# Learned estimates of DFT results for materials that may not exist

ML-r2SCAN run on SrCaS2 (R-3m) finished: r2SCAN-calculated ε_inf = 4.42
ML-HSE06 run on Ag2InO4Sc (#164) finished: electronic contribution to the dielectric constant = 4.67
ML-r2SCANh run on ordered Ba0.25Sr0.75PtO3 (#204) finished: electronic contribution to the dielectric constant = 6.56
ML-r2SCAN run on BaO24P6Zr4 (#148) finished: r2SCAN-calculated ε_inf = 2.92
ML-HSE06 run on Ba3Fe2O8Zr (#164) finished: electronic contribution to the dielectric constant = 3.97
ML-r2SCAN run on F5SbSr (#9) finished: electronic contribution to the dielectric constant = 2.44
ML-r2SCAN run on AgCuPu2O8 (P-1) finished: r2SCAN-calculated ε_inf = 8.8
ML-PBEsol+U run on clinopyroxene CaMnO6Si2 finished: electronic contribution to the dielectric constant = 3.19